Q: What does ML-r2SCAN+rVV10 with HSE06 band edges give for V_{Ga} in CuGaMg₂S₄ [I4̄2m] (remark: further charges may be stable)?
A: The (+1/0) level relative to the valence band maximum is 0.56 eV.

Q: What does ML-r2SCAN with HSE06 band edges give for O_{N} in Al₃N₅NiSi [P2₁] (remark: further charges may be stable)?
A: The (+1/0) level relative to the valence band maximum is 2.64 eV.

Q: What does ML-DD-RSH-CAM give for Sc_{Se} in O₁₂Sc₂Se₃ [P1̄] (remark: further charges may be stable)?
A: The (+1/0) level relative to the valence band maximum is 3.87 eV.

Task: estimate the ML-r2SCAN+rVV10 with HSE06 band edges result for In_{Si} in silicon diselenide [P2₁/c] (remark: further charges may be stable).
Answer: (+1/0) level relative to the valence band maximum 0.45 eV

Q: What does ML-r2SCAN with HSE06 band edges give for F_{S} in Cu₂S₃Si [Cmc2₁] (remark: further charges may be stable)?
A: The (+1/0) level relative to the valence band maximum is 1.21 eV.

Q: What does ML-DD-RSH-CAM give for V_{Na} in Ge₅MgNa₂O₁₂ [P2/c] (remark: further charges may be stable)?
A: The (+1/0) level relative to the valence band maximum is 1.25 eV.

Task: estimate the ML-DD-RSH-CAM result for interstitial Th in ThPI [P4/nmm] (remark: further charges may be stable).
Answer: (+1/0) level relative to the valence band maximum 1.63 eV

Task: estimate the ML-DD-RSH-CAM result for Tiᵢ in calcium titanate [Pnma] (remark: further charges may be stable).
Answer: (+1/0) level relative to the valence band maximum 4.80 eV

Q: What does ML-HSE06 give for N_{O} in GeO₅Zn₃ [P4/nmm] (remark: further charges may be stable)?
A: The (+1/0) level relative to the valence band maximum is 0.41 eV.

Q: What does ML-r2SCAN+rVV10 with HSE06 band edges give for La_{Ba} in AlBaGaTe₄ [P4/nbm] (remark: further charges may be stable)?
A: The (+1/0) level relative to the valence band maximum is 1.66 eV.

Task: estimate the ML-HSE06 result for Br_{Rb} in Br₄I₂PaRb₂ [I4/mmm] (remark: further charges may be stable).
Answer: (+1/0) level relative to the valence band maximum 0.50 eV

Q: What does ML-HSE06 give for Nd on Ca's site in Ca3AlP3 [Pnma] (remark: further charges may be stable; 4f levels left out)?
A: The (+1/0) level relative to the valence band maximum is 1.53 eV.